Q: What does ML-r2SCAN+rVV10 give for InRe4C14O14I3 (space group C2/c)?
A: The estimated energy gap is 2.13 eV.

Q: What does ML-r2SCAN give for CuAl5O9 (space group P321)?
A: The estimated energy gap is 1.24 eV.